Estimated by a model fitted to DFT

m-hafnium dioxide, nearest-neighbor P$_\text{Hf}$–Mo$_\text{Hf}$ pair
functional: ML-predicted HSE06
binding energy (positive if they attract) (Fermi level at the conduction band's bottom): -0.39 eV

3C-carborundum, carbon-vacancy-assisted migration of carbon-site sulfur, q = +2
functional: estimated r2SCAN
migration barrier: 5.09 eV